Estimates, from a fitted model

For each compound: ML-estimated Debye temperature θ_D [K]; ML-estimated volume per atom [Å³]; ML-estimated bulk modulus [GPa]; ML-estimated linear coefficient of thermal expansion [10⁻⁶/K]; ML-estimated thermal conductivity κ [W/m·K]
NbBiOs is 250, 20, 159, 6.8, 8.4
VSi3Mo4 is 580, 14.0, 235, 8.1, 14.8
Tb₃NiB₇ is 610, 11.6, 161, 8.4, 17.0
rhombohedral PbHg (No. 166) is 82, 27, 36.2, 31.6, 34.2
EuBIr₃ is 250, 15.1, 211, 7.5, 10.4
Hf₂Fe₃Bi₂ is 260, 17.7, 123, 10.0, 4.84
Pr₀.₉Ba₀.₁Cr₁.₇₈As₂ is 280, 19.4, 75, 15.2, 6.9
Dy₂Ni₂SiC is 330, 15.8, 129, 9.7, 10.7
Nb2Te3 is 200, 25, 57, 13.8, 2.10
PbCo₃N is 260, 12.2, 155, 12.9, 6.3
BaPd2P2 is 260, 20, 66, 14.7, 20.7
YPd₂Ir is 290, 16.9, 162, 11.0, 40.3
Pd₅GeAu is 260, 15.2, 174, 12.9, 34.2
Zn₃.₇Pt₀.₃ is 300, 14.7, 96, 21.8, 51
Sr2Cu0.4Zn1.6NiSe2O2 is 260, 17.0, 69, 15.6, 1.69
In₁.₉₈Co₀.₀₂O₃ is 420, 12.8, 184, 8.5, 10.1
CeV₂ is 180, 19.5, 74, 6.4, 10.1
CeMn2Sn is 260, 21, 67, 15.6, 2.98
tetragonal AsCdRb (No. 129) is 200, 29, 28.2, 24.1, 1.92
I4/mmm LaCu2Ga2 is 280, 18.5, 83, 15.1, 22.1
Ti(WO₄)₂ is 340, 16.6, 79, -8.1, 3.70
Dy4Ge3S12 is 280, 23, 54, 10.0, 1.46
La2V2FO9 is 390, 14.0, 99, 9.4, 2.21
La₂ZnCo₈NiSb₂₅ is 300, 22, 90, 12.8, 3.46